Estimates, from a fitted model

For each compound: ML-estimated forbidden gap [eV]; ML-estimated formation enthalpy [eV/atom]; ML-estimated volume modulus [GPa]; ML-estimated volume per atom [Å³]
EuCdSnS4: 2.22, -1.17, 43.5, 25.2
KVCl2O8: 3.24, -0.78, 16.7, 15.23
CuGa0.97In0.03S2 (I-42d, #122): 2.42, -0.74, 90, 18.86
Sr2Sn0.75Ge0.25S4: 2.62, -1.62, 39.5, 25.9
AgScTe2: 0.79, -0.92, 46.8, 26.8
Er0.95La0.05HSe: 2.10, -1.55, 84, 16.88
LiSbP2Se6: 1.74, -0.38, 25.0, 24.9
Na2ZnPtO4: 2.11, -1.47, 114, 11.06
Cu0.2Cr0.8AlBr4: 2.73, -1.15, 13.5, 30.0
K4Ga4Si19: 1.15, -0.11, 69, 21.1
Ag0.5Li0.5ZnAs (F-43m): 0.83, -0.38, 64, 18.24
Na3Co2P3: 0.46, -0.54, 46.9, 17.70
Zn0.9Mg2.1AgAsS6: 2.43, -0.84, 46.7, 21.5
Na2Zn(SnSe3)2: 2.14, -0.74, 21.4, 28.2
Co4P2Br3 (Pa-3, #205): 1.48, -0.53, 41.0, 18.41
Al1.9Ga0.1PbO4: 4.46, -2.70, 65, 14.44
CsI0.97Br0.03: 6.01, -1.82, 12.6, 47.5
BaAl2Se4: 4.19, -1.56, 31.9, 28.5
Cs15CdSi4P11: 1.54, -0.58, 17.5, 35.7
CsBaAsO4: 5.32, -2.40, 44.6, 18.85
Ga9.9Bi16.1S38: 1.59, -0.55, 37.4, 24.4
TbTeI: 2.01, -1.60, 21.7, 37.7
KMg3Ru4O12: 0.11, -1.78, 167, 11.01
Mg0.29Mn0.71GeN2: 2.70, -0.52, 161, 11.98
NaI0.4Br0.6: 5.92, -1.70, 18.8, 29.8
Ba2CoNbO6: 1.84, -2.79, 156, 13.11
Ca2B5HO10: 6.93, -2.78, 75, 10.01
PrBiO3: 2.70, -2.48, 87, 16.04
Mg0.25Zn0.75Sc2S4: 2.35, -1.88, 84, 20.7
Cs2DyYI3Cl5: 4.48, -2.22, 16.0, 37.7
Ag2NiSe4Sn: 0.85, -0.28, 44.6, 24.2
Tb(GaSe2)3: 2.12, -1.13, 46.3, 24.8